Machine-learning estimates, not calculations

{"compound": "Pcca BiGaO3(001) on Pbcn BiVO4(010)", "method": "ML-r²SCAN+rVV10", "interfacial work of separation [J m-2]": 1.06}
{"compound": "P21/c Pt5Se4(001) on P42/m PdS(101)", "method": "ML-r²SCAN+rVV10", "remark": "this method failed a lab check: work of separation", "interfacial work of separation [J m-2]": 1.14}
{"compound": "P63/mmc La(0001) on P4/mmm FePt(101)", "method": "ML-r²SCAN+rVV10", "interfacial work of separation [J m-2]": 3.41}
{"compound": "Rh(111) on BaWO4(101) (scheelite structure)", "method": "ML-r²SCAN+rVV10", "remark": "this method failed a lab check: a work of adhesion's change between two substrates", "interfacial work of separation [J m-2]": 0.74}
{"compound": "Re(0001) [P63/mmc] grown on BaCO3(001) [Pnma]", "method": "ML-r²SCAN+rVV10", "remark": "this method failed a lab check: work of separation", "interfacial work of separation [J m-2]": 0.36}
{"compound": "Ta2C(0001) [P-3m1] grown on Pt3Ge(101) [I4/mcm]", "method": "ML-r²SCAN+rVV10", "interfacial work of separation [J m-2]": 5.39}
{"compound": "V3Si(100) [Pm-3n] grown on SrPd2(111) [Fd-3m]", "method": "ML-r²SCAN+rVV10", "interfacial work of separation [J m-2]": 2.65}
{"compound": "P63/mmc TaS2(0001) on I4/mmm MoSi2(101)", "method": "ML-r²SCAN+rVV10", "interfacial work of separation [J m-2]": 1.27}
{"compound": "CsPbCl3(100) [Pm-3m] grown on CaSnO3(10-14) [R-3]", "method": "ML-r²SCAN+rVV10", "interfacial work of separation [J m-2]": 0.84}
{"compound": "NbAu2(10-11) [P6/mmm] grown on ZnSb2O6(100) [P42/mnm]", "method": "ML-r²SCAN+rVV10", "remark": "this method failed a lab check: work of separation", "interfacial work of separation [J m-2]": 2.37}
{"compound": "Co(0001)/Ti2N(101) (anti-rutile structure) interface", "method": "ML-r²SCAN+rVV10", "remark": "this method has passed no lab check, and failed one on pairs that react", "interfacial work of separation [J m-2]": 3.31}
{"compound": "Fm-3m RbF(100) on Cmce Bi2TeO6(010)", "method": "ML-r²SCAN+rVV10", "interfacial work of separation [J m-2]": 0.79}
{"compound": "Ir(001) on RuSi(110) (caesium chloride structure)", "method": "ML-r²SCAN+rVV10", "remark": "this method has passed no lab check, and failed one on pairs that react", "interfacial work of separation [J m-2]": 4.71}
{"compound": "NbN(10-10) [P-6m2] grown on Mo(110) [Im-3m]", "method": "ML-r²SCAN+rVV10", "interfacial work of separation [J m-2]": 3.81}
{"compound": "Bi2GeO5(100) [Cmc21] grown on SmSF(001) [P4/nmm]", "method": "ML-r²SCAN+rVV10", "interfacial work of separation [J m-2]": 1.04}
{"compound": "Pnnm CrB4(101) on P4/nmm SnO(001)", "method": "ML-r²SCAN+rVV10", "remark": "this method failed a lab check: work of separation", "interfacial work of separation [J m-2]": 1.58}
{"compound": "I4/mcm W2B(101) on P63/mcm Ti5Si3(10-11)", "method": "ML-r²SCAN+rVV10", "interfacial work of separation [J m-2]": 5.22}
{"compound": "Cu2SnTe3(121) [Imm2] grown on Sr4P2O(101) [I4/mmm]", "method": "ML-r²SCAN+rVV10", "remark": "this method failed a lab check: work of separation", "interfacial work of separation [J m-2]": 1.01}
{"compound": "P-6m2 WC(10-10) on P4/mmm MnPd(101)", "method": "ML-r²SCAN+rVV10", "interfacial work of separation [J m-2]": 3.24}
{"compound": "TaN(10-10) [P-62m] grown on CrO2(101) [P42/mnm]", "method": "ML-r²SCAN+rVV10", "interfacial work of separation [J m-2]": 3.63}
{"compound": "Fe4N(100) [Pm-3m] grown on FeNi3(100) [Pm-3m]", "method": "ML-r²SCAN+rVV10", "interfacial work of separation [J m-2]": 5.34}
{"compound": "NiB(111) [Cmcm] grown on CaCl2(110) [Pnnm]", "method": "ML-r²SCAN+rVV10", "remark": "this method failed a lab check: work of separation", "interfacial work of separation [J m-2]": 0.3}
{"compound": "BaCu2O2(001) [I41/amd] grown on LaOBr(001) [P4/nmm]", "method": "ML-r²SCAN+rVV10", "interfacial work of separation [J m-2]": 0.47}
{"compound": "Pd4S(001) [P-421c] grown on FePt(001) [P4/mmm]", "method": "ML-r²SCAN+rVV10", "interfacial work of separation [J m-2]": 4.09}
{"compound": "Lu(10-10) [P63/mmc] grown on DyH2(110) [Fm-3m]", "method": "ML-r²SCAN+rVV10", "interfacial work of separation [J m-2]": 1.75}
{"compound": "TiRu(110) [Pm-3m] grown on Na3OCl(110) [Pm-3m]", "method": "ML-r²SCAN+rVV10", "remark": "this method failed a lab check: work of separation", "interfacial work of separation [J m-2]": 1.45}
{"compound": "ZrGe(001) [Pnma] grown on SiSe2(010) [Ibam]", "method": "ML-r²SCAN+rVV10", "remark": "this method failed a lab check: work of separation", "interfacial work of separation [J m-2]": 0.52}
{"compound": "P63/mmc CuS(0001) on Pnma Cr3C(001)", "method": "ML-r²SCAN+rVV10", "interfacial work of separation [J m-2]": 3.94}
{"compound": "NdGaO3(110) [Pnma] grown on PbF2(111) [Fm-3m]", "method": "ML-r²SCAN+rVV10", "interfacial work of separation [J m-2]": 1.11}
{"compound": "I41md TaAs(101) on P63/mmc Zn(0001)", "method": "ML-r²SCAN+rVV10", "interfacial work of separation [J m-2]": 1.71}
{"compound": "K2SiF6(111) [Fm-3m] grown on MgBr2(0001) [P-3m1]", "method": "ML-r²SCAN+rVV10", "interfacial work of separation [J m-2]": 0.18}
{"compound": "I4/mmm MoSi2(110) on F-43m AlP(100)", "method": "ML-r²SCAN+rVV10", "remark": "this method failed a lab check: work of separation", "interfacial work of separation [J m-2]": 1.87}